Approximate values: calculated results with some random noise added.

If you need the upper-bound migration energy Em parallel to the (0 1 0) plane for migration of the Ag interstitial in polar orthorhombic hafnium oxide (Pca21, q = 0, unpaired electrons: 1), approximate r2SCAN gives 2.2 eV.
Approximate HSE06 | a Ca substitutional on Al adjacent to a B substitutional on Al (CaAl–BAl) in aluminum nitride (AlN) | donor ionization energy (+1/0) | about 5.04 eV
Our approximate r2SCAN estimate of the minimum segregation energy for germanium in hexagonal close-packed cobalt at 550 K is about 0.05 eV.
Note that the approximate PBE0 metastable (+7/+6) transition level above the valence band for a N substitutional on O adjacent to a Mo substitutional on In (NO–MoIn) in bixbyite indium oxide (Ia-3) (remark: the host may rearrange around Mo_In–N_O(+7); Mo_In–N_O(+7) may not be converged) is 1.09 eV.
Our approximate r2SCAN estimate of the partition energy in In0.5Al0.5As relative to In0.5Ga0.5As for substitutional B on the Al, Ga or In site at the In0.5Al0.5As/In0.5Ga0.5As(001) heterointerface (1.44×10¹⁴ cm⁻²) is about 0.14 eV.
The ΔΦBn for substitutional P on Si site 1 of plane 4, with 4 Si nearest neighbors, in sample 3 of an amorphous Co0.50Si0.50 contact to Si, according to approximate r²SCAN (VASP, relaxed), is about -0.84 eV.
For Si0.5Ge0.5 on (110) Si with Sb substitution for either Ge or Si at the interface (1.19×10¹⁴ cm⁻²) (remark: the alloy is an ordered stand-in), the approximate HSE06 relative energy when substituting for Si in the bulk-like region of Si (main interface site = 0) is about 0.0 eV.
For a Zr substitutional on Si adjacent to a C substitutional on O (ZrSi–CO) in alpha-quartz silica (remark: C_O–Zr_Si(-2) has rearranged away from the named sites), we find the approximate HSE06 binding energy of the complex (C_O^-2 + Zr_Si^0 -> (C_O–Zr_Si)^-2, energy released on pairing) to be 0.79 eV.
For the GB segregation energy E_seg per defect of a Σ13(320) grain boundary in Mo with S in hole 1 and its roomy atom taken out and S for its tight atom, approximate r2SCAN yields -2.61 eV.
Within the approximate r²SCAN (VASP, relaxed, spin orbit: False) approximation, the ΔΦBn for substitutional Sn on Si site 9 (6 Ti and 3 Si neighbors) in the film of the amorphous Ti0.50Si0.50/Si contact (sample 1) takes the value -0.10 eV.
In approximate HSE06, the energy at the As site in bulk Al0.5Ga0.5As relative to the main interface site associated with S incorporated on the As sublattice at the Al0.5Ga0.5As-on-GaAs(001) interface (1.56×10¹⁴ cm⁻²) is about 0.0 eV.
Result for Cu migration by the interstitial mechanism in GeO2 (P42/mnm, rutile, charge +1), approximate r2SCAN level, three-dimensional diffusion barrier (upper limit): 1.30 eV.
The work of separation that approximate r²SCAN+rVV10 assigns to the PbTe(100) [Fm-3m]/Rb2CaH4(001) [I4/mmm] interface is about 0.4 J/m^2.
System: substitutional Ga on Si site 5 (6 Ti and 2 Si neighbors) in the film of the amorphous Ti0.50Si0.50/Si contact (sample 6); functional: approximate r²SCAN (Ansatz, on VASP's structure); segregation energy relative to the bulk: -0.32 eV.
When Si0.75Ge0.25 on (001) Si with As substitution for either Ge or Si at the interface (1.69×10¹⁴ cm⁻²) (remark: the alloy is an ordered stand-in) is treated with approximate r2SCAN, the partitioning energy (bulk Si0.75Ge0.25 minus bulk Si) is about 0.1 eV.
Approximate r2SCAN work per unit area to separate the interface without relaxation for amorphous ZrO2 with a Hf3Zr overlayer (remark: a learned potential made the glass): about 3.65 J/m^2.
Method: approximate r2SCAN; property: binding energy of the complex (Cl_C^+3 + Mg_Si^-2 -> (Cl_C–Mg_Si)^+1, energy released on pairing); structure: a Mg substitutional on Si adjacent to a Cl substitutional on C (MgSi–ClC) in 4H-silicon carbide; value: 3.85 eV.
